Estimates, from a fitted model

In B2Ge2ClF9, ML-estimated ionization potential I_p is 8.20 eV.